{"formula": "LiHg₄I₃Br₂", "sg": "C222₁", "xc": "ML-HSEsol", "ε_∞": 4.83}
{"formula": "BaMnN₃", "sg": "C2/m", "xc": "ML-r²SCAN", "ε_∞ (r2SCAN)": 8.6}
{"formula": "NaY(PO₄)F", "sg": "C2/m", "xc": "ML-r²SCAN", "ε_∞": 2.72}
{"formula": "ZnIrF₆", "sg": "R3̄", "xc": "ML-r2SCAN and HSE06", "ε_∞": 2.66}
{"formula": "C₈H₁₆LiNO", "sg": "P1̄", "xc": "ML-r²SCAN", "ε_∞ (r2SCAN)": 2.36}
{"formula": "Sm3Si6N11", "sg": "P4bm", "xc": "ML-r²SCAN", "ε_∞": 4.98}
{"formula": "Mn₂NbVSn₄O₁₆", "sg": "Ama2", "xc": "ML-r2SCAN+U and PBEsol+U", "ε_∞": 6.26}
{"formula": "AlAsO₃S", "sg": "P1", "xc": "ML-r2SCAN and r2SCAN+rVV10", "ε_∞": 3.08}
{"formula": "TmSiNbO₆", "sg": "P4₂nm", "xc": "ML-r²SCAN", "ε_∞": 4.58}
{"formula": "Ge₂Sn₂O₇", "sg": "P1̄", "xc": "ML-HSE", "ε_∞": 3.82}
{"formula": "Be₃ScCoO₆", "sg": "R3m", "xc": "ML-r²SCAN", "ε_∞": 4.57}
{"formula": "Mg₅HgS₆", "sg": "P321", "xc": "ML-r²SCAN", "ε_∞": 5.41}
{"formula": "MgNiCoF₆", "sg": "I222", "xc": "ML-r2SCAN+U and HSE06", "ε_∞": 2.21}
{"formula": "Rb2NaGaF6", "sg": "R-3m", "xc": "ML-HSE", "ε_∞": 2.03}
{"formula": "BeB₂ON₂", "sg": "P3m1", "xc": "ML-r2SCANh", "ε_∞": 3.99}
{"formula": "Hf2ZrO6", "sg": "P42/mnm", "xc": "ML-r²SCAN", "ε_∞ (r2SCAN)": 4.44}